crystal & functional & remark & gate threshold voltage shift [V] \\
\hline
amorphous SiO2/HfO2 with an oxide layer of 50% La and 50% Ca & ML-DFT-r2SCAN & a learned potential made the glass; this method failed a lab check; the HfO2 is largely crystalline & -0.800 \\